Estimated by a model fitted to DFT

{"formula": "beta-silicon nitride", "case": "Sc(Si)-V(Si) associate", "xc": "surrogate DFT-HSE06", "pairing energy (isolated defects minus complex) for Fermi level at the valence band maximum [eV]": 2.32}
{"formula": "α-Al2O3", "sg": "R-3c", "case": "Se on O's site next to Zr on Al's site", "xc": "surrogate DFT-HSE06", "pairing energy (isolated defects minus complex) for (Se(O)–Zr(Al))^{-} formed from Se(O)^{0} + Zr(Al)^{-} [eV]": 0.73}
{"formula": "zinc-blende AlAs", "sg": "F-43m", "case": "F on As's site next to interstitial H", "xc": "ML-estimated DFT-HSE06", "pairing energy (isolated defects minus complex) for neutral defects [eV]": 2.25}
{"formula": "4H-silicon carbide", "sg": "P63mc, #186", "case": "As(C)-V(C) associate", "xc": "estimated DFT-HSE06", "pairing energy (isolated defects minus complex) for (As(C)–V(C))^{0} formed from As(C)^{+} + V(C)^{-} [eV]": 1.66}
{"formula": "monoclinic HfO2", "sg": "P21/c", "case": "interstitial K next to interstitial Na", "xc": "surrogate DFT-HSE06", "pairing energy (isolated defects minus complex) for Fermi level at the host's own trapped hole's level [eV]": -0.08}
{"formula": "cubic scandium oxide", "case": "La(Sc)-Si(Sc) associate", "xc": "ML-estimated DFT-HSE06", "pairing energy (isolated defects minus complex) for (La(Sc)–Si(Sc))^{2+} formed from La(Sc)^{+} + Si(Sc)^{+} [eV]": 0.46}
{"formula": "wurtzite gallium nitride", "case": "Mg(Ga)-K(i) associate", "xc": "ML-DFT-HSE06", "pairing energy (isolated defects minus complex) for Fermi level at the conduction band minimum [eV]": 0.67}
{"formula": "tetragonal SrTiO3", "sg": "I4/mcm", "case": "C on O's site next to Si on Sr's site", "xc": "estimated DFT-HSE06", "pairing energy (isolated defects minus complex) for (C(O)–Si(Sr))^{0} formed from C(O)^{2-} + Si(Sr)^{2+} [eV]": 1.34}
{"formula": "cubic gallium phosphide", "case": "Cl(P)-Lu(Ga) associate", "xc": "estimated DFT-HSE06", "pairing energy (isolated defects minus complex) for (Cl(P)–Lu(Ga))^{2+} formed from Cl(P)^{2+} + Lu(Ga)^{0} [eV]": 0.37}
{"formula": "diamond cubic silicon", "sg": "Fd-3m, #227", "case": "In(Si)-N(i) associate", "xc": "estimated DFT-HSE06", "pairing energy (isolated defects minus complex) for neutral defects [eV]": 1.45}
{"formula": "monoclinic zirconia", "case": "Ca(Zr)-Li(i) associate", "xc": "estimated DFT-HSE06", "pairing energy (isolated defects minus complex) for (Ca(Zr)–Li(i))^{-} formed from Ca(Zr)^{2-} + Li(i)^{+} [eV]": 0.68}
{"formula": "rutile tin dioxide", "case": "Ca(Sn)-Mn(i) associate", "xc": "ML-DFT-HSE06", "pairing energy (isolated defects minus complex) for (Ca(Sn)–Mn(i))^{+} formed from Ca(Sn)^{2-} + Mn(i)^{3+} [eV]": 3.53}
{"formula": "tungstenite (tungsten disulfide)", "sg": "P63/mmc, #194", "case": "Al(W)-Nb(W) associate", "xc": "surrogate DFT-HSE06", "pairing energy (isolated defects minus complex) for (Al(W)–Nb(W))^{2-} formed from Al(W)^{-} + Nb(W)^{-} [eV]": -0.58}
{"formula": "ordered Hf0.5Zr0.5O2", "sg": "Pc, #7", "case": "F(O)-K(Hf) associate, an ordered alloy", "xc": "ML-DFT-HSE06", "pairing energy (isolated defects minus complex) for (F(O)–K(Hf))^{2+} formed from F(O)^{+} + K(Hf)^{+} [eV]": 0.49}
{"formula": "zinc-blende ZnS", "sg": "F-43m, #216", "case": "Br(S)-H(i) associate", "xc": "ML-predicted DFT-HSE06", "pairing energy (isolated defects minus complex) for neutral defects [eV]": 2.63}
{"formula": "zinc-blende ZnSe", "sg": "F-43m, #216", "case": "Cl(Se)-Fe(i) associate", "xc": "ML-DFT-HSE06", "pairing energy (isolated defects minus complex) for (Cl(Se)–Fe(i))^{3+} formed from Cl(Se)^{+} + Fe(i)^{2+} [eV]": -0.78}
{"formula": "beta-Ga2O3", "sg": "C2/m", "case": "Ba on Ga's site next to W on Ga's site", "xc": "ML-estimated DFT-HSE06", "pairing energy (isolated defects minus complex) for (Ba(Ga)–W(Ga))^{2+} formed from Ba(Ga)^{-} + W(Ga)^{3+} [eV]": 1.3}
{"formula": "2H-aluminum nitride", "case": "Al(N)-Zr(Al) associate", "xc": "ML-DFT-HSE06", "pairing energy (isolated defects minus complex) for neutral defects [eV]": 2.15}
{"formula": "bixbyite indium oxide", "sg": "Ia-3, #206", "case": "Nb(In)-O(i) associate", "xc": "surrogate DFT-HSE06", "pairing energy (isolated defects minus complex) for neutral defects [eV]": 2.58}
{"formula": "zinc-blende indium phosphide", "sg": "F-43m, #216", "case": "Ag(In)-N(P) associate", "xc": "estimated DFT-HSE06", "pairing energy (isolated defects minus complex) for (Ag(In)–N(P))^{0} formed from Ag(In)^{0} + N(P)^{0} [eV]": 0.23}
{"formula": "zirconium silicate", "sg": "I41/amd, #141", "case": "C(Si)-Fe(Zr) associate", "xc": "estimated DFT-HSE06", "pairing energy (isolated defects minus complex) for (C(Si)–Fe(Zr))^{2-} formed from C(Si)^{0} + Fe(Zr)^{2-} [eV]": 0.31}
{"formula": "α-SnO", "sg": "P4/nmm", "case": "C on Sn's site next to a vacancy of O", "xc": "ML-estimated DFT-HSE06", "pairing energy (isolated defects minus complex) for (C(Sn)–V(O))^{+} formed from C(Sn)^{0} + V(O)^{+} [eV]": 0.83}
{"formula": "sinoite (disilicon dinitride oxide)", "case": "Fe(Si)-Zn(Si) associate", "xc": "ML-estimated DFT-HSE06", "pairing energy (isolated defects minus complex) for (Fe(Si)–Zn(Si))^{0} formed from Fe(Si)^{0} + Zn(Si)^{0} [eV]": 0.7}
{"formula": "InGaZnO4", "sg": "P2/m", "case": "Re on Ga's site next to W on Zn's site, an ordered alloy", "xc": "surrogate DFT-HSE06", "pairing energy (isolated defects minus complex) for neutral defects [eV]": 0.51}
{"formula": "fluorite ceria", "case": "Lu(Ce)-Zn(Ce) associate", "xc": "ML-estimated DFT-HSE06", "pairing energy (isolated defects minus complex) for (Lu(Ce)–Zn(Ce))^{3-} formed from Lu(Ce)^{-} + Zn(Ce)^{2-} [eV]": 0.04}
{"formula": "zinc-blende GaAs", "sg": "F-43m", "case": "As on Ga's site next to Fe on Ga's site", "xc": "ML-predicted DFT-HSE06", "pairing energy (isolated defects minus complex) for neutral defects [eV]": 0.75}
{"formula": "2H-MoS2", "sg": "P63/mmc", "case": "Hf on Mo's site next to N on S's site", "xc": "ML-estimated DFT-HSE06", "pairing energy (isolated defects minus complex) for (Hf(Mo)–N(S))^{3-} formed from Hf(Mo)^{2-} + N(S)^{-} [eV]": -0.77}
{"formula": "zinc-blende Si0.5Ge0.5", "case": "C(Ge)-H(i) associate, an ordered alloy", "xc": "ML-predicted DFT-HSE06", "pairing energy (isolated defects minus complex) for (C(Ge)–H(i))^{+} formed from C(Ge)^{0} + H(i)^{+} [eV]": 0.83}
{"formula": "alpha-quartz silica", "sg": "P3221, #154", "case": "Sn(Si)-Be(i) associate", "xc": "estimated DFT-HSE06", "pairing energy (isolated defects minus complex) for neutral defects [eV]": 2.16}
{"formula": "h-boron nitride", "sg": "P63/mmc, #194", "case": "In(B)-Be(i) associate", "xc": "ML-predicted DFT-HSE06", "pairing energy (isolated defects minus complex) for neutral defects [eV]": 2.14}
{"formula": "hafnon (hafnium silicate)", "case": "Mg(Hf)-Sr(Si) associate", "xc": "estimated DFT-HSE06", "pairing energy (isolated defects minus complex) for (Mg(Hf)–Sr(Si))^{0} formed from Mg(Hf)^{-} + Sr(Si)^{+} [eV]": 2.24}
{"formula": "cubic BAs", "sg": "F-43m", "case": "Sr on B's site next to Te on As's site", "xc": "estimated DFT-HSE06", "pairing energy (isolated defects minus complex) for neutral defects [eV]": 1.77}